Calculated results with some random noise added

Formula  Symmetry  System  Functional  Remark  Result
wurtzite GaN  -  H_i interstitial beside indium in place of one gallium atom  approximate HSE06  -  +1/-1 ionization level above the VBM 2.76 eV
polar orthorhombic HfO2  -  Al(i), q = +3  approximate HSE06  1 of the search's elastic bands or relaxations gave no result, which could hide a lower path  migration barrier (along [0 0 1]) 2.24 eV
SiC  F-43m  Au_i in the +1 charge state, 3C  approximate r2SCAN  -  hopping barrier for long-range diffusion (in all three dimensions) 1.84 eV
ZrO2  P21/c  C interstitial in charge state +4, monoclinic  approximate HSE06  -  kinetic barrier to long-range diffusion (along [0 0 1]) 1.04 eV